Calculated results with some random noise added

- 2H-WSe2, V_W vacancy: approximate HSE06 (remark: at or just beyond a band edge in HSE06) transition level below conduction band (+1/0) 1.99 eV
- α-quartz SiO2, Sn substituting for Si: approximate HSE06 transition level below conduction band (0/-1) 1.75 eV
- Si-I, B on Si's site next to interstitial C: approximate HSE06 0/-1 transition level relative to the CBM (downward) 0.41 eV
- wurtzite AlN, nearest-neighbor pair of Zr in place of one Al atom and Zn substituting for Al: approximate HSE06 (remark: at or just beyond a band edge in HSE06) distance of the -1/-2 level below the conduction band -0.08 eV
- corundum (Al2O3), single Ca atom replacing Al and the V_Al defect side by side: approximate HSE06 (remark: Ca_Al–v_Al(-1) can rearrange into a lower defect; Ca_Al–v_Al can rearrange into a lower defect) -1/-2 thermodynamic level below the CBM 5.78 eV
- HfO2 (Pca21), N_O-Ta_Hf complex: approximate HSE06 transition level below conduction band (+1/0) 4.59 eV
- 4H-SiC, substitutional Si on the C site and As occupying one Si site on neighbouring sites: approximate HSE06 (remark: As_Si–Si_C(+1) can rearrange into a lower defect; As_Si–Si_C can rearrange into a lower defect) charge transition level (+1/-1) below the conduction band minimum -0.4 eV
- β-Ga2O3, Li on Ga's site next to N on O's site: approximate HSE06 depth of the +3/+2 level below the CBM 2.68 eV
- hexagonal La2O3, H_i defect immediately neighbouring Y on the La sublattice: approximate HSE06 depth of the +1/-1 level below the CBM 1.73 eV
- anatase TiO2 (I41/amd), nitrogen on the oxygen site beside aluminum replacing a titanium atom: approximate HSE06 (remark: Al_Ti–N_O(+6) may not be converged) ε(+6/+4) measured down from the conduction band edge 1.88 eV
- hexagonal GaN, vacant nitrogen site: approximate HSE06 (remark: at or just beyond a band edge in HSE06) CBM-referenced depth of ε(0/-1) -0.29 eV